Machine-learning estimates, not calculations

α-quartz SiO2 (space group P3221), Fe-on-Si substitution and C at a site normally held by Si side by side / ML-estimated HSE06 / binding energy for C_Si(0) + Fe_Si(-1) + e⁻ → C_Si–Fe_Si(-2): 0.66 eV
germanium, complex of a gold atom occupying a germanium site and interstitial nitrogen / ML-HSE06 (remark: shallow levels aren't counted) / transition level above valence band (0/-1): 0.31 eV